Learned estimates of DFT results (not first-principles results).

* ThNiSn(100) [F$\bar{4}$3m] with a MoP(0001) [P$\bar{6}$m2] overlayer: ML-r2SCAN+rVV10 with HSE06 band edges (remark: this method failed a lab check) electron barrier -0.03 eV
* CoO$_{6}$Sc$_{3}$ (Pcca), (011) slab: an ML model of the study of adsorption in HSE06 (starting from r2SCAN's structures) adsorption energy of OH by HSE06 0.50 eV
* YI$_{3}$ homobilayer: ML-r2SCAN+rVV10 (remark: this method failed a lab check) work of separation 0.171 J/m²
* Ge$_{16}$H$_{30}$C$_{8}$O$_{15}$ (Pm): ML-r2SCAN+rVV10 hole mass 2.26 m_e
* single-layer PdS$_{2}$ in contact with Co(10$\bar{1}$0): ML-r2SCAN+rVV10 with HSE06 band edges (remark: this method failed a lab check) electron barrier 0.88 eV
* BaCuS$_{3}$Sc (Cmcm), (010) slab, from the bulk band edges: ML-r2SCAN ionization potential 2.03 eV
* a-Zn–As–Sb–Te (9 at.% Zn, 30 at.% As, 16 at.% Sb and 45 at.% Te): ML-r2SCAN (remark: a learned potential made the glass) static dielectric constant 28.9
* amorphous Hf53Si26Sc21 oxide: ML-r2SCAN (remark: a learned potential made the glass) static dielectric constant 14.1
* a-TaLaSiO$_{x}$ (Ta:La:Si = 37:32:31): ML-r2SCAN with HSE06's shift (remark: a learned potential made the glass; this method failed a lab check) predicted Tauc gap 5.22 eV
* ordered Mg$_{0.75}$Cd$_{0.25}$O (Pmn2$_{1}$), temperature: 300: ML-r2SCAN mean lattice thermal conductivity with one isotope of each element at 300 K by the Boltzmann equation in r2SCAN 22.7 W/(m K)
* Ca4Mg4Cd7As3P3Se6 (Pm): ML-HSE06 with spin-orbit coupling predicted band gap 1.48 eV
* Ca6Fe2Ag (Immm): ML-r2SCAN plasma frequency 2.00 eV
* Ag$_{4}$As$_{4}$Ba$_{3}$ (Immm): ML-r2SCAN+rVV10 plasma frequency 1.62 eV
* Ga$_{2}$SnY (P4/mmm): ML-r2SCAN bulk modulus 67 GPa
* Tb11Si6Ba6 (P21/c): ML-HSE06 (remark: 4f levels left out) predicted band gap 0.00 eV